{"formula": "Sr-N glass (27 at.% N, balance Sr, 2.123 g/cm3)", "xc": "ML-r2SCAN+rVV10", "remark": "a learned potential made the glass", "Young's modulus of elasticity [GPa]": 28.0}
{"formula": "N-As-H glass (33 at.% As and 16 at.% H, balance N, 2.864 g/cm3)", "xc": "ML-r2SCAN+rVV10", "remark": "a learned potential made the glass", "Young's modulus of elasticity [GPa]": 169}